Estimates for ideal, clean interfaces

RuAl(100)/Bi₄Se₃(0001) interface / surrogate r2SCAN+rVV10 / work of separation 3.1 J/m²